{"formula": "Ir2HfIn", "sg": "I4/mmm", "xc": "ML-DFT-r2SCAN", "transverse sound velocity [km/s]": 2.48}
{"formula": "LaPtAu4", "sg": "R3m", "xc": "ML-DFT-r2SCAN", "transverse sound velocity [km/s]": 1.47}
{"formula": "Hg2Ga3CrO8", "sg": "R-3m", "xc": "ML-r2SCAN+U", "transverse sound velocity [km/s]": 2.51}
{"formula": "ScCr(BO3)2", "sg": "R-3", "xc": "ML-r2SCAN+U", "transverse sound velocity [km/s]": 5.18}
{"formula": "Ti4CN3", "sg": "Cmmm", "xc": "ML-DFT-r2SCAN", "transverse sound velocity [km/s]": 6.31}
{"formula": "SrLaMgGaAg2Te6", "sg": "P1", "xc": "ML-r2SCAN+rVV10", "transverse sound velocity [km/s]": 1.60}
{"formula": "Sr6In2Ag6AsO3", "sg": "R-3", "xc": "ML-DFT-r2SCAN", "transverse sound velocity [km/s]": 1.92}
{"formula": "U3MnRu2Ga3", "sg": "P-62m", "xc": "ML-DFT-r2SCAN", "transverse sound velocity [km/s]": 2.06}
{"formula": "Sr3TbCoO6", "sg": "R-3c", "xc": "ML-DFT-r2SCAN", "transverse sound velocity [km/s]": 3.40}
{"formula": "MgNi2", "sg": "I41/amd", "xc": "ML-DFT-r2SCAN", "transverse sound velocity [km/s]": 3.19}
{"formula": "HfScZn2Sb2Pt2", "sg": "C2", "xc": "ML-DFT-r2SCAN", "transverse sound velocity [km/s]": 2.06}
{"formula": "C18H26Lu2As2O20", "sg": "P-1", "xc": "ML-r2SCAN+rVV10", "transverse sound velocity [km/s]": 2.00}
{"formula": "Cd7Cr22S40", "sg": "C2", "xc": "ML-DFT-r2SCAN", "transverse sound velocity [km/s]": 2.99}
{"formula": "La3IrPt2Ga3", "sg": "P-62m", "xc": "ML-DFT-r2SCAN", "transverse sound velocity [km/s]": 1.80}
{"formula": "YTi2", "sg": "I41/amd", "xc": "ML-DFT-r2SCAN", "transverse sound velocity [km/s]": 2.49}
{"formula": "SmAsO4", "sg": "Cmmm", "xc": "ML-DFT-r2SCAN", "transverse sound velocity [km/s]": 3.56}
{"formula": "LaTa12Fe4Si4Ge7", "sg": "Immm", "xc": "ML-DFT-r2SCAN", "transverse sound velocity [km/s]": 2.89}
{"formula": "Y18Cu5Sn4Sb6N6", "sg": "P-62m", "xc": "ML-r2SCAN+rVV10", "transverse sound velocity [km/s]": 2.92}
{"formula": "Hf2GeN", "sg": "P63/mmc", "xc": "ML-DFT-r2SCAN", "transverse sound velocity [km/s]": 2.68}
{"formula": "Al2C3", "sg": "C2/m", "xc": "ML-DFT-r2SCAN", "transverse sound velocity [km/s]": 6.06}
{"formula": "BaAgYTe3", "sg": "Cmcm", "xc": "ML-r2SCAN+rVV10", "transverse sound velocity [km/s]": 1.80}
{"formula": "Na2MnO6", "sg": "P-1", "xc": "ML-r2SCAN+U", "transverse sound velocity [km/s]": 2.72}
{"formula": "Y9In3O2", "sg": "Pbcn", "xc": "ML-DFT-r2SCAN", "transverse sound velocity [km/s]": 2.65}
{"formula": "Ni8Ge8Pd3Pt3", "sg": "Amm2", "xc": "ML-DFT-r2SCAN", "transverse sound velocity [km/s]": 2.18}
{"formula": "CaCoAuAs", "sg": "P4/nmm", "xc": "ML-DFT-r2SCAN", "transverse sound velocity [km/s]": 1.89}
{"formula": "Cs2YAgGe4Ir4Au3", "sg": "P2", "xc": "ML-DFT-r2SCAN", "transverse sound velocity [km/s]": 1.52}
{"formula": "ordered Zr6InTe0.8Se1.2", "sg": "P-31m", "xc": "ML-DFT-r2SCAN", "transverse sound velocity [km/s]": 2.70}
{"formula": "NiTiN2", "sg": "P4/mmm", "xc": "ML-DFT-r2SCAN", "transverse sound velocity [km/s]": 5.18}
{"formula": "CuMgCr4S8", "sg": "F-43m", "xc": "ML-r2SCAN+rVV10", "transverse sound velocity [km/s]": 2.86}
{"formula": "Pb4PtB4", "sg": "P-1", "xc": "ML-DFT-r2SCAN", "transverse sound velocity [km/s]": 1.30}
{"formula": "La2Rh3Ir", "sg": "R-3m", "xc": "ML-DFT-r2SCAN", "transverse sound velocity [km/s]": 2.13}
{"formula": "Ti16C5N3", "sg": "P4mm", "xc": "ML-DFT-r2SCAN", "transverse sound velocity [km/s]": 4.54}